# Output of a DFT surrogate for real and hypothetical materials (not calculations)

Calculations on Mg2HgBr6 [#14] with ML-r2SCAN+rVV10 yield a static dielectric constant of 8.3. With ML-r2SCAN and HSE06, we obtain for Gd2HfS5 [#63] a static dielectric constant of 13.1. With ML-DFT (r2SCAN), we obtain for Sr(OCN)2 [#15] a static dielectric constant of 7.6. Calculations on YSnF7 [P21/c] with ML-r2SCAN0 yield a static dielectric constant of 6.02. With ML-r2SCAN0, we obtain for lutetium aluminum garnet (LuAG) a static dielectric constant of 10.9. Calculations on Ba3Mo2O9 [#167] with ML-r2SCAN+U yield a static dielectric constant of 18.4. Calculations on Sc2Mn4NbO12 [#51] with ML-PBEsol+U yield a static dielectric constant of 24.9. With ML-r2SCAN and HSE06, we obtain for Bi12Sc11AlO48 [#5] a static dielectric constant of 17.6. Calculations on ZrZnGe2Pd4O15 [#15] with ML-DFT (r2SCAN) yield a static dielectric constant of 16.1. Calculations on Tl2BiAsS6 [R-3m] with ML-r2SCAN and r2SCAN+rVV10 yield a static dielectric constant of 54.7. With ML-DFT (r2SCAN), we obtain for BaTiTeO6 [#163] a static dielectric constant of 13.1. Calculations on C12H13CdNO6S2 [P21] with ML-r2SCANh yield a static dielectric constant of 4.45. With ML-hybrid DFT (HSE06), we obtain for YScAl2O6 [#11] a static dielectric constant of 17.7. Calculations on Sc2MoO6 [#15] with ML-hybrid DFT (HSE06) yield a static dielectric constant of 22.5. With ML-DFT (r2SCAN), we obtain for Sr5Y5Zn2Cu5Se10S3 [#62] a static dielectric constant of 16.7. Calculations on KCoPO4·H2O [#7] with ML-r2SCAN+U and HSE06 yield a static dielectric constant of 6.9. With ML-DFT (r2SCAN), we obtain for CaGeN2 [I-42d] a static dielectric constant of 15.3. With ML-r2SCAN and r2SCAN+rVV10, we obtain for Li2PtBr4 [#123] a static dielectric constant of 7.3. With ML-r2SCAN+U and HSE06, we obtain for Ac2U2Cr2Co2Ge3O20 [#5] a static dielectric constant of 14.3. Calculations on K2BaGd2O5 [#160] with ML-r2SCANh yield a static dielectric constant of 16.8. Calculations on K2CoPdO4 [#7] with ML-r2SCAN+U and HSE06 yield a static dielectric constant of 8.1. With ML-r2SCAN and r2SCAN+rVV10, we obtain for ZnMo2O7 [#215] a static dielectric constant of 5.83. With ML-r2SCAN+U, with HSE06's ε∞, we obtain for Mn4Cd3Ge3PO17 [#198] a static dielectric constant of 11.6. Calculations on AgCuF3 [#140] with ML-r2SCAN and HSE06 yield a static dielectric constant of 9.0. Calculations on K2Rb2UTa2IrO12 [Fm-3m] with ML-r2SCAN+U and HSE06 yield a static dielectric constant of 38.5. With ML-r2SCAN and r2SCAN+rVV10, we obtain for silicon sesquioxide [#148] a static dielectric constant of 5.40. With ML-DFT (r2SCAN), we obtain for Be3Hf2O7 [P-421m] a static dielectric constant of 17.3. Calculations on Mn5Co2O12 [#1] with ML-r2SCAN+U and HSE06 yield a static dielectric constant of 12.6. With ML-r2SCAN and r2SCAN+rVV10, we obtain for CsCl [Pm-3m] a static dielectric constant of 6.7. With ML-DFT (r2SCAN), we obtain for CsNH2TeO3 [#14] a static dielectric constant of 6.9. Calculations on Pt4(P2S6)3 [C2/m] with ML-r2SCAN and r2SCAN+rVV10 yield a static dielectric constant of 8.1. With ML-r2SCAN and r2SCAN+rVV10, we obtain for BaLa2MnSe5 [I4/mcm] a static dielectric constant of 20.9.